| Crystal | Symmetry | System | Functional | Remark | Transition level above valence band (+1/0) [eV] |
|---|---|---|---|---|---|
| triclinic Bi4Ru2O11 | #2 | chlorine-on-oxygen substitution | ML-hybrid DFT (HSE06) | further charges may be stable | 1.26 |
| InSiPS | P1 | interstitial S | ML-r2SCAN with HSE06 band edges | further charges may be stable | 0.27 |
| ZnTaO3F | P-1 | Si on Zn's site | ML-hybrid DFT (HSE06) | further charges may be stable | 4.97 |
| monoclinic BaBi2B4O10 | #14 | lead-on-bismuth substitution | ML-hybrid DFT (HSE06) | further charges may be stable | 0.84 |
| orthorhombic KNb5O13 | #57 | native niobium interstitial | ML-r2SCAN with HSE06 band edges | further charges may be stable | 3.62 |
| monoclinic Zr3O3N2 | #8 | hydrogen-on-oxygen substitution | ML-hybrid DFT (HSE06) | further charges may be stable | 3.41 |
| triclinic Rb2BaSnSb2Se5S2 | #2 | vacancy on the sulfur sublattice | ML-r2SCAN+rVV10 with HSE06 band edges | further charges may be stable | 0.66 |
| orthorhombic SrCa(CO3)2 | #26 | chlorine-on-oxygen substitution | ML-r2SCAN with HSE06 band edges | further charges may be stable | 3.67 |
| orthorhombic Rb2Pd3O4 | #70 | palladium antisite on the rubidium site | ML-DD-RSH-CAM | further charges may be stable | 1.01 |
| rhombohedral zinc tin trioxide (ZnSnO3) | #161 | chromium-on-zinc substitution | ML-hybrid DFT (HSE06) | further charges may be stable | 2.90 |
| tetragonal HfSi2O6 | #94 | silicon antisite on the hafnium site | ML-DD-RSH-CAM | further charges may be stable | 2.49 |
| monoclinic RbYO2 | #15 | native rubidium interstitial | ML-hybrid DFT (HSE06) | further charges may be stable | 4.97 |
| trigonal LiInSe3O8 | #156 | vacancy on the oxygen sublattice | ML-hybrid DFT (HSE06) | further charges may be stable | 2.07 |
| rhombohedral SrAl2Sb2O7 | #155 | vacancy on the oxygen sublattice | ML-r2SCAN with HSE06 band edges | further charges may be stable | 1.70 |
| tetragonal Ba3HfS5 | #140 | chlorine-on-sulfur substitution | ML-r2SCAN+rVV10 with HSE06 band edges | further charges may be stable | 2.45 |
| tetragonal Fr2MoOCl5 | #107 | vacancy on the francium sublattice | ML-hybrid DFT (HSE06) | further charges may be stable | 0.46 |